copper antimony disulfide in Pnma, H interstitial (H(i)), in the growth that favours it most by ML-r²SCAN+rVV10 with HSE06 band edges (remark: further charges may be stable) -> ΔEf(q = 0) with the Fermi energy at the VBM 2.0 eV
Mg2Mo3O8 in P63mc, Cl atom occupying an O lattice site (Cl(O)), in the growth that favours it most by ML-r²SCAN with HSE06 band edges (remark: further charges may be stable) -> ΔEf(q = 0) with the Fermi energy at the VBM 1.4 eV
InAlP2 in P-4m2, Si on Al's site, in the growth that favours it most by ML-r²SCAN with HSE06 band edges (remark: further charges may be stable) -> ΔEf(q = 0) with the Fermi energy at the VBM 1.3 eV
zinc tin antimonide in I-42d, Ti atom occupying a Sb lattice site (Ti(Sb)), in the growth that favours it most by ML-r²SCAN+rVV10 with HSE06 band edges (remark: further charges may be stable) -> ΔEf(q = 0) with the Fermi energy at the VBM 2.1 eV
arsenic(III) telluride in C2/m, Ge atom occupying an As lattice site (Ge(As)), in the growth that favours it most by ML-r²SCAN+rVV10 with HSE06 band edges (remark: further charges may be stable) -> ΔEf(q = 0) with the Fermi energy at the VBM 0.5 eV
HgZn4Te5 in I-4m2, antisite Zn on the Hg sublattice (Zn(Hg)), in the growth that favours it most by ML-r²SCAN+rVV10 with HSE06 band edges (remark: further charges may be stable) -> ΔEf(q = 0) with the Fermi energy at the VBM 0.0 eV
hafnium disulphide in Fd-3m, Cu interstitial (Cu(i)), in the growth that favours it most by ML-r²SCAN with HSE06 band edges (remark: further charges may be stable) -> ΔEf(q = 0) with the Fermi energy at the VBM 0.4 eV
BaGa4O7 in Pmn21, Si on Ga's site, in the growth that favours it most by ML-r²SCAN with HSE06 band edges (remark: further charges may be stable) -> ΔEf(q = 0) with the Fermi energy at the VBM 1.1 eV
platinum(IV) sulfide in P-3m1, Br atom occupying a S lattice site (Br(S)), in the growth that favours it most by ML-r²SCAN+rVV10 with HSE06 band edges (remark: further charges may be stable) -> ΔEf(q = 0) with the Fermi energy at the VBM 2.1 eV
Sb2Pd2O9 in Pbcn, antisite Sb on the Pd sublattice (Sb(Pd)), in the growth that favours it most by ML-r²SCAN with HSE06 band edges (remark: further charges may be stable) -> ΔEf(q = 0) with the Fermi energy at the VBM 0.4 eV
hafnium trisulfide in P21/m, Li atom occupying a S lattice site (Li(S)), in the growth that favours it most by ML-r²SCAN+rVV10 with HSE06 band edges (remark: further charges may be stable) -> ΔEf(q = 0) with the Fermi energy at the VBM 1.8 eV
AgIn2AsS2 in I-4m2, Li interstitial (Li(i)), in the growth that favours it most by ML-r²SCAN+rVV10 with HSE06 band edges (remark: further charges may be stable) -> ΔEf(q = 0) with the Fermi energy at the VBM 0.7 eV